Surrogate-model predictions for possibly hypothetical materials (not simulated directly):

| formula | symmetry | theory | modulus of elasticity in shear [GPa] |
|---|---|---|---|
| BaBi2Al2 | I4/mmm | ML-r²SCAN | 15 |
| Ba2CaP4 | Fdd2 | ML-r2SCAN+rVV10 | 24 |